ML estimates for materials that may not exist (not first-principles results):

Calculations on Pmmn Cu3Al(100) on Fm-3m SnF3(110) with ML-r2SCAN+rVV10 with HSE06 band edges (remark: this method failed a lab check) yield a Schottky barrier height for electrons of 1.24 eV. Calculations on rhombohedral Bi(0001)/rhombohedral RbSmSe$_{2}$(10$\bar{1}$4) with ML-r2SCAN+rVV10 with HSE06 band edges (remark: this method failed a lab check; 4f levels left out) yield a Schottky barrier height for electrons of 1.26 eV. With ML-r2SCAN+rVV10 with HSE06 band edges, we obtain for cubic Cu(110)/orthorhombic DyCl$_{3}$(001) (remark: this method failed a lab check; 4f levels left out) a Schottky barrier height for electrons of 0.43 eV. With ML-r2SCAN+rVV10 with HSE06 band edges, we obtain for I41md NbAs(001) on P4/nmm BaHBr(001) (remark: this method failed a lab check) a Schottky barrier height for electrons of 0.96 eV. Calculations on Pm-3m TmTl(110) on Fddd BaAu2P4(001) with ML-r2SCAN+rVV10 with HSE06 band edges (remark: this method failed a lab check; 4f levels left out) yield a Schottky barrier height for electrons of 0.30 eV. Calculations on orthorhombic CoB(001)/orthorhombic ZnSiN$_{2}$(100) with ML-r2SCAN+rVV10 with HSE06 band edges (remark: this method failed a lab check) yield a Schottky barrier height for electrons of 2.46 eV. Calculations on Pm-3m YPd3(110) on P42/mnm Bi2MgO6(110) with ML-r2SCAN+rVV10 with HSE06 band edges (remark: this method failed a lab check) yield a Schottky barrier height for electrons of -0.99 eV. With ML-r2SCAN+rVV10 with HSE06 band edges, we obtain for Im-3m Na(100) on I-42d SiO2(101) (remark: this method failed a lab check) a Schottky barrier height for electrons of 1.75 eV. With ML-r2SCAN+rVV10 with HSE06 band edges, we obtain for Im-3m W(110) on I-43m Ca4Al6O13(100) (remark: this method failed a lab check) a Schottky barrier height for electrons of 1.69 eV. Calculations on hexagonal V$_{2}$AlC(0001)/tetragonal ThCl$_{4}$(001) with ML-r2SCAN+rVV10 with HSE06 band edges (remark: this method failed a lab check) yield a Schottky barrier height for electrons of 0.71 eV. Calculations on cubic VIr$_{3}$(111)/tetragonal Cu$_{2}$ZnGeSe$_{4}$(001) with ML-r2SCAN+rVV10 with HSE06 band edges (remark: this method failed a lab check) yield a Schottky barrier height for electrons of 0.20 eV. With ML-r2SCAN+rVV10 with HSE06 band edges, we obtain for cubic Ir(100)/tetragonal Bi$_{2}$O$_{2}$Se(112), lattice match 2 (remark: this method failed a lab check) a Schottky barrier height for electrons of -0.35 eV. Calculations on cubic ThTe(100)/cubic SrPo(100) with ML-r2SCAN+rVV10 with HSE06 band edges (remark: this method failed a lab check) yield a Schottky barrier height for electrons of 0.12 eV. With ML-r2SCAN+rVV10 with HSE06 band edges, we obtain for Im-3m Ta(110) on I-42m Cu2ZnGeSe4(001) (remark: this method failed a lab check) a Schottky barrier height for electrons of 0.38 eV. With ML-r2SCAN+rVV10 with HSE06 band edges, we obtain for P6/mmm NdGa2(10-11) on I-4 Cu2ZnSnS4(100) (remark: this method failed a lab check; 4f levels left out) a Schottky barrier height for electrons of 0.40 eV. With ML-r2SCAN+rVV10 with HSE06 band edges, we obtain for Fm-3m InTe(100) on P63/mmc GaSe(0001), fit 2 (remark: this method failed a lab check) a Schottky barrier height for electrons of 0.74 eV. Calculations on hexagonal NbSe$_{2}$(0001)/cubic BaSe(100) with ML-r2SCAN+rVV10 with HSE06 band edges (remark: this method failed a lab check) yield a Schottky barrier height for electrons of 2.41 eV. Calculations on TaN(10$\bar{1}$1) [P$\bar{6}$2m]/cubic La$_{2}$Hf$_{2}$O$_{7}$(110) with ML-r2SCAN+rVV10 with HSE06 band edges (remark: this method failed a lab check) yield a Schottky barrier height for electrons of 1.95 eV. With ML-r2SCAN+rVV10 with HSE06 band edges, we obtain for P63/mmc CuS(0001) on P21/c HfO2(10-1) (remark: this method failed a lab check) a Schottky barrier height for electrons of 2.19 eV. Calculations on cubic Rh(110)/cubic BaO(100) with ML-r2SCAN+rVV10 with HSE06 band edges (remark: this method failed a lab check) yield a Schottky barrier height for electrons of 0.88 eV. Calculations on cubic ScPd$_{3}$(111)/orthorhombic YCrO$_{3}$(100), lattice match 2 with ML-r2SCAN+rVV10 with HSE06 band edges (remark: this method failed a lab check) yield a Schottky barrier height for electrons of 1.92 eV. With ML-r2SCAN+rVV10 with HSE06 band edges, we obtain for Pm-3m HfRu(110) on Fm-3m CrN(100) (remark: this method failed a lab check) a Schottky barrier height for electrons of 0.39 eV. With ML-r2SCAN+rVV10 with HSE06 band edges, we obtain for hexagonal Ti(0001)/cubic BaO(100), lattice match 2 (remark: this method failed a lab check) a Schottky barrier height for electrons of 0.03 eV. Calculations on hexagonal Ni$_{3}$N(0001)/rhombohedral RbLuO$_{2}$(10$\bar{1}$4) with ML-r2SCAN+rVV10 with HSE06 band edges (remark: this method failed a lab check) yield a Schottky barrier height for electrons of 2.17 eV.